Properties predicted by machine learning for materials that may not exist.

According to ML-r²SCAN, monoclinic Ba2Zr in C2/m, No. 12 has a reflectance at the local minimum of the reflection spectrum of 51.2 %. At the ML-r2SCAN+SOC level, C7H17Cl3NOTa in P-1 shows a conduction-electron spin splitting of 0.0 meV. According to ML-r²SCAN, tetragonal Ba4SbIr in P4/mmm, No. 123 has a 44 component of the elastic stiffness tensor in Voigt notation of 8.7 GPa. At the ML-r2SCAN+rVV10 level, tetragonal N24H20ZrCs in I-42m, No. 121 shows a vib. free energy (1000 K) of -5 meV per atom. According to ML-r2SCAN+U and HSE06, orthorhombic C3H8MnN2O6 in Pna2_1, No. 33 has a maximum longitudinal piezoelectric strain constant of 7.3 pC/N. According to ML-r2SCAN+U, trigonal BaV2SbO8 in P-3, No. 147 has a hydrostatic bulk modulus of 25 GPa. According to ML-r²SCAN, orthorhombic La5In2Ga in Pbam, No. 55 has a real part ε1 of the complex permittivity for 633 nm light of -4.8. According to ML-r²SCAN, trigonal NbGdSe2O8 in P-3m1, No. 164 has an estimated minimum direct band gap of 2.81 eV. At the ML-r2SCAN with HSE06's shift level, a-In0.38Al0.29W0.26Zn0.07O1.86 (remark: a learned potential made the glass; this method failed a lab check) shows a refractive index at 633 nm of 1.939. At the ML-r²SCAN level, monoclinic Y5VCu2P3Ru3 in Cm, No. 8 shows a θ_Debye of 369 K. At the ML-r2SCAN+rVV10 level, tetragonal Ag2InAlSe4 in I-4, No. 82 shows a dE_g/dP of 40 meV/GPa. According to ML-r²SCAN, triclinic SnV2O7 in P-1, No. 2 has a ΔE(VB1–VB2) of 0.023 eV. At the ML-r²SCAN level, Mn2ZnIn in P4/mmm shows a maximum ρλ over the transport axes of 20.5 ×10⁻¹⁶ Ω m². At the ML-r²SCAN level, rhombohedral Pa8GeTe4Se3 in R-3m, No. 166 shows an imaginary part of the dielectric constant due to interband transitions at 0.5 eV of 67. At the ML-r2SCAN+U level, monoclinic MnIn2GaBi2O9 in C2/m, No. 12 shows a hydrostatic bulk modulus of 125 GPa. According to ML-r2SCAN+rVV10 and r2SCAN, cubic Mg4TeSe3 in P-43m, No. 215 has an electron polaron binding energy Ep of 27 meV.